According to ML-r2SCAN+rVV10 with HSE06 band edges, a vacant Co site in BeCoSbS2 (Pca2_1) (remark: further charges may be stable) has a transition level above valence band (0/-1) of 0.60 eV.
At the ML-HSE06 hybrid DFT level, O-site N in K3(CO3)F (R-3c) (remark: further charges may be stable) shows a transition level above valence band (0/-1) of 3.42 eV.